Estimates, from a fitted model

Working with Ga0.7In0.3As0.76Sb0.24? Remember its ML-estimated band gap is 0.63 electron volts.
For the model, Lu0.99Pr0.01PO4 gets an ML-estimated band gap energy of 8.52 eV.
Assume the ML-estimated energy gap of the niobium copper oxide Nb2Cu4O11 (No. 29) is 1.71 electron volts.
In addition, the ML-estimated E_g of CeH2N2 (No. 164) is 3.0 electron volts.